formula, space group, method, formation energy [eV/atom]
Y6Rh2N, "P21/c, No. 14", ML-r2SCAN meta-GGA, -0.85
Y5NbN6, "C2/m, No. 12", ML-r2SCAN meta-GGA, -1.83
Cs(H2)(SH), Pmc21, ML-r2SCAN+rVV10, -0.50
TiNi6Ge, "P4/mmm, No. 123", ML-r2SCAN meta-GGA, -0.35
Al3FeGeP3NO13, "Pmc21, No. 26", ML-r2SCAN meta-GGA, -2.45
HoMnFeGeC, "C2/m, No. 12", ML-r2SCAN meta-GGA, -0.41
InW3Te3, "P63/m, No. 176", ML-r2SCAN meta-GGA, -0.11
Y3Zr3Rh9Si2, "Pmc21, No. 26", ML-r2SCAN meta-GGA, -0.98
ZnWSiN4, "I212121, No. 24", ML-r2SCAN meta-GGA, -0.58
Fe2PbGeAl4, "P2/m, No. 10", ML-r2SCAN meta-GGA, -0.02
CaMg2Ga2N4, "Cm, No. 8", ML-r2SCANh, -0.83
Bi2Zr2AgPtAlSn, Cc, ML-r2SCAN meta-GGA, -0.55
CsTcO4, "Pbcn, No. 60", ML-r2SCAN+U+rVV10, -1.81
Ra4Ca2Zr5TiO18, "P-3m1, No. 164", ML-r2SCAN meta-GGA, -3.48
Mg2FePN, "Fmm2, No. 42", ML-r2SCAN meta-GGA, -0.61
BaLaIrH6Te, "P-6m2, No. 187", ML-r2SCAN meta-GGA, -0.84